Machine-learning estimates, not calculations

[surrogate DFT-HSE06] α-calcium fluoride, O-Cl pair (O_F–Cl_i) (remark: shallow levels aren't counted): (0/-) thermodynamic transition level above the valence band edge = 4.61 eV
[ML-DFT-HSE06] 3C-silicon carbide, Be-N pair (Be_Si–N_i) (remark: shallow levels aren't counted): (0/-) thermodynamic transition level above the valence band edge = 1.39 eV
[surrogate DFT-HSE06] wurtzite aluminum nitride, Lu-Ni pair (Lu_Al–Ni_Al): complex binding energy for Lu_Al^{0} + Ni_Al^{2-} -> (Lu_Al–Ni_Al)^{2-} (energy released on pairing) = 0.22 eV
[surrogate DFT-r2SCAN] zinc-blende boron arsenide, interstitial Br diffusion, 1+ charge state: migration barrier = 1.72 eV
[ML-predicted DFT-r2SCAN] corundum alumina, interstitial Fe diffusion, neutral charge state: migration barrier = 2.04 eV
[estimated DFT-r2SCAN] zinc-blende ZnTe, interstitial Pt diffusion, 1+ charge state: migration barrier = 0.46 eV
[ML-DFT-HSE06] zinc-blende SiGe, vanadium-for-Si substitution complexed with a Si-site vacancy, an ordered alloy: complex binding energy for Fermi level at the valence band maximum (energy released on pairing) = 0.21 eV
[ML-predicted DFT-HSE06] diamond cubic silicon in Fd-3m, No. 227, Bi-Li pair (Bi_Si–Li_i) (remark: shallow levels aren't counted): (2+/+) thermodynamic transition level below the conduction band edge = 0.36 eV